Estimates, from a fitted model

Each compound, then its ML-estimated lattice constant a [ångströms]
BaFCl0.6Br0.4 (P4/nmm, No. 129): 4.48
SiAs2S7 (P63, No. 173): 9.1
LaTlGe3 (I4mm): 4.63
V2P0.35As0.65C (P63/mmc): 3.12
MgTb2Se4 (Fd-3m, No. 227): 11.7
GaNa2KN2 (I4/mmm, No. 139): 4.64
Ir0.11Co0.89O2 (P42/mnm, No. 136): 4.11
Ge5B2Rh6 (P-62m, No. 189): 6.9
NiGdSr3O6 (R-3c, No. 167): 8.5
Al2ON2 (I4/mmm): 4.34
MgGaSmO4 (R-3m, No. 166): 3.74
CoNiGa (F-43m): 3.90
NiNbTiTaHfC5 (Fm-3m, No. 225): 4.02
ZnFe2C2 (P-3m1, No. 164): 3.21
Rb1.44Mn3.28Ti4.72O16 (I4/m, No. 87): 9.9
Sn2MnLi2C6N12 (P-31m, No. 162): 6.4